Values estimated by a neural network for real and hypothetical materials

Calculations on 3C-Ag(100)/hexagonal MoTe2(0001), lattice match 2 with ML-r²SCAN+rVV10 with HSE06 band edges (remark: this method failed a lab check) yield an electron injection barrier of 0.30 eV.

With ML-r²SCAN+rVV10 with HSE06 band edges, we obtain for rutile-type RuO2(110)/trigonal La2O3(01-11) (remark: this method failed a lab check) an electron injection barrier of 3.62 eV.

With ML-r²SCAN+rVV10 with HSE06 band edges, we obtain for tetragonal CoPt(100)/orthorhombic BaMgF4(010) (remark: this method failed a lab check) an electron injection barrier of 2.73 eV.

With ML-r²SCAN+rVV10 with HSE06 band edges, we obtain for Pm-3m NiAl(110) on P-4m2 HgCdTe2(001) [zincblende (100)] (remark: this method failed a lab check) an electron injection barrier of -0.22 eV.

Calculations on cubic ScSe(100)/cubic Ge(100) with ML-r²SCAN+rVV10 with HSE06 band edges (remark: this method failed a lab check) yield an electron injection barrier of 0.77 eV.

Calculations on L12 VRh3(111)/hexagonal WSe2(0001) with ML-r²SCAN+rVV10 with HSE06 band edges (remark: this method failed a lab check) yield an electron injection barrier of 0.56 eV.

With ML-r²SCAN+rVV10 with HSE06 band edges, we obtain for tetragonal Ti5Se4(110)/tetragonal Si3Ge(210) [diamond structure (310)] (remark: this method failed a lab check) an electron injection barrier of 0.61 eV.

With ML-r²SCAN+rVV10 with HSE06 band edges, we obtain for MgCu2-type YNi2(100)/cubic CsPbF3(100) (remark: this method failed a lab check) an electron injection barrier of 1.04 eV.

Calculations on 3C-Ag(111)/cubic Rb2S(110), lattice match 3 with ML-r²SCAN+rVV10 with HSE06 band edges (remark: this method failed a lab check) yield an electron injection barrier of 0.94 eV.

Calculations on P63/mmc Nb2AlC(0001) on P4/nmm LaOCl(001) with ML-r²SCAN+rVV10 with HSE06 band edges (remark: this method failed a lab check) yield an electron injection barrier of 1.33 eV.

Calculations on monoclinic Pd5B2(100)/cubic Bi4Si3O12(110) with ML-r²SCAN+rVV10 with HSE06 band edges (remark: this method failed a lab check) yield an electron injection barrier of 2.24 eV.

With ML-r²SCAN+rVV10 with HSE06 band edges, we obtain for P4/mmm Ba2Nb5O9(001) on Cmce Ba5Sb4(100) (remark: this method failed a lab check) an electron injection barrier of 0.28 eV.

With ML-r²SCAN+rVV10 with HSE06 band edges, we obtain for face-centered cubic Au(111)/orthorhombic perovskite YScO3(110) (remark: this method failed a lab check) an electron injection barrier of 3.89 eV.

Calculations on hexagonal Ti3Se4(10-10)/α-SrTa2O6(100) with ML-r²SCAN+rVV10 with HSE06 band edges (remark: this method failed a lab check) yield an electron injection barrier of 0.20 eV.

With ML-r²SCAN+rVV10 with HSE06 band edges, we obtain for Cmc21 MoP2(010) on P63mc CuI(10-10) (remark: this method failed a lab check) an electron injection barrier of 1.90 eV.

With ML-r²SCAN+rVV10 with HSE06 band edges, we obtain for D019 Ti3Al(0001)/hexagonal CaIn2P2(10-10), lattice match 2 (remark: this method failed a lab check) an electron injection barrier of 1.25 eV.